Surrogate-model predictions

4H-SiC, Be on C's site next to P on Si's site; ML-HSE06; binding energy (positive if they attract) (Be_C(-1) + P_Si(+1) → Be_C–P_Si(0)) 1.56 eV
BAs (F-43m), diffusing Zr interstitials in charge state +1, zinc-blende; estimated HSE06; diffusion barrier 3.08 eV
zinc-blende CdTe (F-43m), nearest-neighbor pair of a vacancy on the Cd site and a Li atom occupying a Cd site; ML-predicted HSE06; Fermi-level-dependent binding energy at the valence band's top 0.31 eV
Hf0.5Zr0.5O2 in hafnia's polar orthorhombic form, with Hf and Zr in alternate (001) planes, missing O atom beside Li in place of one Hf atom; estimated HSE06 (remark: shallow levels aren't counted); +2/+1 level, VBM-referenced 0.81 eV
hexagonal La2O3 (P-3m1), W on the La site next to a missing O atom; ML-predicted HSE06; fixed-charge binding energy for W_La(+1) + v_O(+1) → W_La–v_O(+2) 0.33 eV
CaF2, Si on Ca moving with a neighbouring V_Ca carrying total charge 0, fluorite-type; ML-estimated HSE06; migration barrier 1.97 eV
BN (F-43m), Fe atom at an interstitial site beside Mg in place of one B atom; estimated HSE06; complex binding energy for total charge -1 0.68 eV
zinc-blende InP, Ni_i defect as a nearest neighbour of Zr substituting for In; ML-HSE06 (remark: shallow levels aren't counted); +2/+1 level relative to the VBM 0.05 eV